Predictions of a model fitted to DFT:

Formula, Space group, Functional, Remark, Result
CaV2O6, P-1, ML-DFT (r2SCAN), -, predicted band gap 2.96 eV
amorphous Ge3Sb22Te75 (at.%), -, ML-hybrid DFT (HSE06), a learned potential made the glass, predicted bandgap without tail states 1.10 eV